ML-r2SCAN gives IrPtB2 (Pmma) an average imaginary part of the interband relative permittivity (800–2500 nm) of 20.
ML-r2SCAN predicts that Sr2MgZn7 (P-4m2) has an average imaginary part of the interband relative permittivity (800–2500 nm) of 30.
ML-r2SCAN predicts that La2NiAgN (P4/mmm) has an average imaginary part of the interband relative permittivity (800–2500 nm) of 22.
ML-r2SCAN gives CaYNiAl (I4/mmm) an average imaginary part of the interband relative permittivity (800–2500 nm) of 31.